These calculated values have been blurred a little, so none is exact.

Here the ΔEm for 3D migration for v_B-mediated Ga_B diffusion in zincblende BN (q = -3) is given by approximate HSE06 as 3.45 eV.
The predicted Em along [0 1 0] for N migration by the vacancy mechanism in Ga2O3 (C2/m, β-phase, on O's site, paired with a vacancy of O, charge -1), using approximate HSE06, is about 4.1 eV.
Approximate HSE06 puts the Em along [0 0 1] for interstitial Sb (Sb_i) diffusion in zircon-type ZrSiO4 (q = -1) at 1.05 eV.
Property: migration barrier within the (0 0 1) plane; system: v_Al-mediated Sn_Al diffusion in corundum Al2O3 (q = -2) (remark: 1 of the search's elastic bands or relaxations gave no result, which could hide a lower path); approximate HSE06 value: 2.29 eV.
For v_Pt-mediated Co_Pt diffusion in fcc Pt (remark: In r2SCAN the guest polarises the host, so that the supercell has 24 Bohr magnetons at the lowest form, and 20 at the saddle; The program warned of saddle_point at the lowest form or on the highest hop, so an electronic state may not be the lowest), the approximate r2SCAN ΔEm for 3D migration is about 1.1 eV.
Question: For v_Si-mediated In_Si diffusion in diamond-cubic Si (q = -1) (remark: In r2SCAN, at the lowest form, the triplet lies only +0.02 eV from the closed shell before it relaxes, and it has a path only in the smaller cell), what is the ΔEm for 3D migration in approximate r2SCAN? Answer: 1.77 eV.
Note on Hf migration by the interstitial mechanism in InGaZnO4 (P2/m, ordered crystalline, charge +4) (remark: In r2SCAN a form with the displaced host atom further from the guest, or the host further rearranged, lies up to 0.9 eV below the lowest compact form): Em along [0 1 0] with approximate HSE06 is 1.71 eV.
In this work, the ΔEm for 3D migration for v_O-mediated C_O diffusion in wurtzite ZnO (q = 0) at the approximate r2SCAN level is 1.61 eV.
We consider v_O-mediated C_O diffusion in α-quartz SiO2 (q = 0, unpaired electrons: 2) (remark: The r2SCAN search in the smaller supercell gave a path whose top lies 0.2 eV above this path's highest saddle in that same cell), for which the approximate HSE06 ΔEm for 3D migration is 3.94 eV.
Within approximate HSE06, the ΔEm for 3D migration for interstitial Br (Br_i) diffusion in zincblende GaAs (q = +1) comes to 1.49 eV.
For a system consisting of interstitial Sn (Sn_i) diffusion in wurtzite GaN (q = +2), the approximate HSE06 migration barrier within the (0 0 1) plane is about 1.20 eV.
In the approximate r2SCAN description of interstitial N (N_i) diffusion in ordered crystalline ZnGaInO4 (q = -1), the Em along [0 1 0] is about 1.1 eV.
Next is v_Ni-mediated Co_Ni diffusion in orthorhombic NiSi, where approximate r2SCAN puts the Em along [0 1 0] at about 2.5 eV.
The ΔEm for 3D migration that approximate r2SCAN assigns to vacancy-mediated vanadium diffusion on the Co sublattice in hcp Co is about 0.8 eV.
Approximate HSE06 migration barrier within the (0 0 1) plane for interstitial Cl (Cl_i) diffusion in bulk 2H-MoS2 (q = +1): about 0.02 eV.
Using approximate HSE06, we find that the ΔEm for 3D migration for interstitial Ru (Ru_i) diffusion in zincblende ZnSe (q = +2) (remark: The program warned of excitonic_instability at the lowest form or on the highest hop, so an electronic state may not be the lowest; At the highest saddle the closed shell isn't the lowest electronic state; If the spin changes on the way, to 2 unpaired electrons, the barrier in r2SCAN in the smaller cell could be as low as 1.50 eV; If the spin changes on the way, to 4 unpaired electrons, the barrier in r2SCAN could be as low as 1.34 eV) is about 2.3 eV.
Result for interstitial Ru (Ru_i) diffusion in rhombohedral YOF (q = +1, unpaired electrons: 1) (remark: The lowest form's or the saddle's largest moves, in the smaller cell and then in HSE06, add up to over 0.8 Å, so HSE06's value is less sure), approximate r2SCAN level, migration barrier within the (0 0 1) plane: 3.3 eV.
